# Surrogate-model predictions for possibly hypothetical materials (not first-principles results)

With ML-r²SCAN+rVV10, we obtain for Hf4Si4H8N6O3 (No. 2) a mh* of 1.63 m_e.
With ML-r²SCAN, quasi-harmonic to first order, we obtain for YRuWGe2 (P63/mmc) a r2SCAN-calculated average linear thermal expansivity at T = 300 K of 8.3 ×10⁻⁶ K⁻¹.
With ML-r2SCAN, we obtain for Mo2Re6TiNa3O18 (No. 8) a shear modulus of 73 GPa.
With ML-r²SCAN+rVV10 with HSE06 band edges, we obtain for single-layer ZrS3 contacted by ZrSiTe (remark: this method failed a lab check) a Schottky barrier height for electrons of 0.29 eV.
Calculations on Ag with Tl in solid solution (800 K) with ML-r2SCAN yield a GB segregation free energy of -0.23 eV.
Calculations on the baddeleyite-structured HfO2(001)–Pt3Sn(111) interface with ML-r²SCAN+rVV10 (remark: this method failed a lab check) yield a reversible work per unit area to separate the interface into two free surfaces of 1.14 J/m².
With ML-r²SCAN+rVV10 with HSE06 band edges, we obtain for In on the Pa site (InPa) in TlPaMgCaLi4S8 (No. 160) (remark: further charges may be stable) a (+/0) level relative to the valence band maximum of 0.53 eV.
With ML-r2SCAN, we obtain for amorphous Si75Ta18Mg7 oxynitride with 22% N (remark: a learned potential made the glass) a per-atom formation energy of -2.42 eV per atom.